{"compound": "Pt3Sn(111) on TaN-terminated Ta2N(−12−11)", "method": "ML-r2SCAN+rVV10", "remark": "this method failed a lab check", "work of separation [J/m²]": 4.02}
{"compound": "Sr(111) on S-terminated Ti2SC(0001)", "method": "ML-r2SCAN+rVV10", "remark": "this method failed a lab check", "work of separation [J/m²]": 2.27}
{"compound": "CuPd(110) on MgWO4(010)", "method": "ML-r2SCAN+rVV10", "remark": "this method failed a lab check", "work of separation [J/m²]": 0.79}
{"compound": "TiAl(101) on TiB(210)", "method": "ML-r2SCAN+rVV10", "remark": "this method failed a lab check", "work of separation [J/m²]": 3.87}
{"compound": "TiAl(101) on B-terminated TiB2(0001)", "method": "ML-r2SCAN+rVV10", "remark": "this method failed a lab check", "work of separation [J/m²]": 5.38}
{"compound": "CuAu(101) on Ti-terminated CaTiO3(010)", "method": "ML-r2SCAN+rVV10", "remark": "this method failed a lab check", "work of separation [J/m²]": 0.99}
{"compound": "Y(0001) on O-terminated PdCoO2(0001)", "method": "ML-r2SCAN+rVV10", "remark": "this method failed a lab check", "work of separation [J/m²]": 5.50}
{"compound": "Ru(0001) on OsB2(110)", "method": "ML-r2SCAN+rVV10", "remark": "this method failed a lab check", "work of separation [J/m²]": 4.77}
{"compound": "Tl(0001) on CaTiO3(001)", "method": "ML-r2SCAN+rVV10", "remark": "this method failed a lab check", "work of separation [J/m²]": 0.52}
{"compound": "CuZn(110) on WB(110)", "method": "ML-r2SCAN+rVV10", "remark": "this method failed a lab check", "work of separation [J/m²]": 3.01}
{"compound": "Pd(001) on Re-terminated ReB2(0001)", "method": "ML-r2SCAN+rVV10", "remark": "this method failed a lab check", "work of separation [J/m²]": 5.02}
{"compound": "Cu3Au(111) on Pd2Si(11−21)", "method": "ML-r2SCAN+rVV10", "remark": "this method failed a lab check", "work of separation [J/m²]": 2.84}
{"compound": "Ir(001) on RhSi(001)", "method": "ML-r2SCAN+rVV10", "remark": "this method failed a lab check", "work of separation [J/m²]": 4.62}
{"compound": "Bi(0001) on NaCl(001) (rock salt structure)", "method": "ML-r2SCAN+rVV10", "remark": "this method failed a lab check", "work of separation [J/m²]": 0.21}
{"compound": "Au(001) on Sn-terminated Zr2SnC(0001)", "method": "ML-r2SCAN+rVV10", "remark": "this method failed a lab check", "work of separation [J/m²]": 2.51}
{"compound": "NiAl(110) on TiAl-terminated Ti3AlC(001)", "method": "ML-r2SCAN+rVV10", "remark": "this method failed a lab check", "work of separation [J/m²]": 2.93}
{"compound": "Sn(100) on Ti-terminated CaTiO3(010)", "method": "ML-r2SCAN+rVV10", "remark": "this method failed a lab check", "work of separation [J/m²]": 0.60}
{"compound": "TiN(001) on LaOBr(001)", "method": "ML-r2SCAN+rVV10", "remark": "this method failed a lab check", "work of separation [J/m²]": 0.32}
{"compound": "Sb(0001) on TaSi2(11−21)", "method": "ML-r2SCAN+rVV10", "remark": "this method failed a lab check", "work of separation [J/m²]": 1.14}
{"compound": "Mo(110) on KTaO3(110) (cubic perovskite structure)", "method": "ML-r2SCAN+rVV10", "remark": "this method failed a lab check", "work of separation [J/m²]": 1.71}
{"compound": "Ni(001) on IrO2(100) (rutile structure)", "method": "ML-r2SCAN+rVV10", "remark": "this method failed a lab check", "work of separation [J/m²]": 3.48}
{"compound": "Au(001) on Ta2C(01−11)", "method": "ML-r2SCAN+rVV10", "remark": "this method failed a lab check", "work of separation [J/m²]": 3.22}
{"compound": "V(110) on Ta2C(01−12) (anti-CdI2 structure)", "method": "ML-r2SCAN+rVV10", "remark": "this method failed a lab check", "work of separation [J/m²]": 4.46}
{"compound": "Al3Sc(111) on Ti-terminated Ti2SC(0001)", "method": "ML-r2SCAN+rVV10", "remark": "this method failed a lab check", "work of separation [J/m²]": 3.55}